Crystal; Space group; Theory; Result
Cs2Mo3Te4; Pm-3m; ML-r2SCAN; high-frequency dielectric constant ε∞ (r2SCAN) 8.7
Zn4ZrO6; R-3c; ML-r2SCAN; high-frequency dielectric constant ε∞ (r2SCAN) 4.34
SrAgAlF6; P-31c; ML-HSE06; high-frequency relative permittivity 2.06
Na3TmSi2O7; P6_3/mmc; ML-HSE06; high-frequency relative permittivity 2.47